Machine-learning estimates, not calculations

{"formula": "A-type La₂O₃", "case": "pair made of lanthanum-site rhenium and oxygen-site nitrogen (Re_La–N_O)", "xc": "estimated HSE06", "pair binding energy (positive = bound) for N_O[-] + Re_La[-] -> (N_O–Re_La)[2-] [eV]": 0.59}